Surrogate-model predictions

1. cubic ScAl3(110) on trigonal Ta2C(10-10): ML-estimated r2SCAN+rVV10 W_sep 3.9 J/m^2
2. Pnma NdGaO3(110) on P42/mnm ZnF2(101): ML-estimated r2SCAN+rVV10 W_sep 1.5 J/m^2
3. Pmmn Cu3Sn(021) on P21/m MoTe2(001): ML-estimated r2SCAN+rVV10 W_sep 0.7 J/m^2
4. P63/mmc Ti2GaC(0001) on P42/mnm SnO2(100): ML-estimated r2SCAN+rVV10 (remark: this method failed a lab check: work of separation) W_sep 5.3 J/m^2
5. P42/mnm RuO2(110) on Pnma IrGe(001): ML-estimated r2SCAN+rVV10 W_sep 1.7 J/m^2
6. CaCu5-type ThIr5(10-10) on L12 ThRh3(110): ML-estimated r2SCAN+rVV10 W_sep 4.1 J/m^2
7. RuAl(110) on PbWO4(001) (scheelite structure): ML-estimated r2SCAN+rVV10 (remark: this method failed a lab check: a work of adhesion's change between two substrates) W_sep 1.1 J/m^2
8. hcp Er(10-10) on tetragonal TiAlN2(001) [rock salt (100)]: ML-estimated r2SCAN+rVV10 W_sep 2.7 J/m^2
9. face-centered cubic Ag(100) on hexagonal TlInS2(0001): ML-estimated r2SCAN+rVV10 (remark: this method failed a lab check: work of separation) W_sep 0.6 J/m^2
10. trigonal Sb2Te(0001) on hexagonal SrIn2P2(0001): ML-estimated r2SCAN+rVV10 (remark: this method failed a lab check: work of separation) W_sep 1.2 J/m^2
11. hexagonal Ho(10-10) on monoclinic Pd5B2(100): ML-estimated r2SCAN+rVV10 W_sep 3.9 J/m^2
12. hexagonal Nb3Se4(11-20) on TiSi2(001) [Cmcm]: ML-estimated r2SCAN+rVV10 W_sep 1 J/m^2
13. fcc Cu(100) on orthorhombic Rb2PtS2(011): ML-estimated r2SCAN+rVV10 (remark: this method failed a lab check: work of separation) W_sep 0.8 J/m^2
14. cubic BP(111)A on trigonal ZrSe2(0001): ML-estimated r2SCAN+rVV10 W_sep 0.6 J/m^2
15. body-centered cubic Li(100) on cubic ScAl3(110): ML-estimated r2SCAN+rVV10 W_sep 1.7 J/m^2
16. orthorhombic Cu2GeTe3(121) on orthorhombic PtF4(010): ML-estimated r2SCAN+rVV10 (remark: this method failed a lab check: work of separation) W_sep 1.7 J/m^2
17. Cr(110) on Ta-ended Ta2B(001) (CuAl2 structure): ML-estimated r2SCAN+rVV10 (remark: this method has passed no lab check, and failed one on pairs that react) W_sep 4.6 J/m^2
18. cubic Ta3Al2C(100) on monazite-type LaVO4(001): ML-estimated r2SCAN+rVV10 (remark: this method failed a lab check: work of separation) W_sep 2.2 J/m^2
19. cubic PbS(111) on monoclinic V2O5(001): ML-estimated r2SCAN+rVV10 W_sep 0.5 J/m^2
20. full-Heusler Co2FeAl(110) on ferroelectric orthorhombic HfO2(110): ML-estimated r2SCAN+rVV10 (remark: this method failed a lab check: work of separation) W_sep 1.9 J/m^2
21. F-43m NdPdBi(110) on Pm-3m SrTiO3(110): ML-estimated r2SCAN+rVV10 W_sep 1.4 J/m^2
22. tetragonal ZnSiAs2(100) on cubic Si(110): ML-estimated r2SCAN+rVV10 W_sep 1.6 J/m^2
23. trirutile ZnSb2O6(100) on cubic AgBr(100): ML-estimated r2SCAN+rVV10 W_sep 0.5 J/m^2
24. Au(001) deposited on HfO2(101) (tetragonal zirconia type): ML-estimated r2SCAN+rVV10 (remark: this method failed a lab check: a work of adhesion's change between two substrates) W_sep 0.8 J/m^2